Properties predicted by machine learning for real and hypothetical materials (not simulated directly)

Q: What does ML-r2SCAN+rVV10 give for a bilayer of Ta$_{2}$Cl$_{2}$O$_{7}$F$_{2}$ (remark: this method failed a lab check)?
A: The work of separation is 0.361 J/m².

Q: What does ML-r2SCAN+rVV10 give for bilayer HfGaTe (remark: this method failed a lab check)?
A: The work of separation is 0.413 J/m².

Task: estimate the ML-r2SCAN+rVV10 result for a bilayer of NbRuTe$_{4}$ (remark: this method failed a lab check).
Answer: work of separation 0.372 J/m²

Task: estimate the ML-r2SCAN+rVV10 result for bilayer RhSe (remark: this method failed a lab check).
Answer: work of separation 0.541 J/m²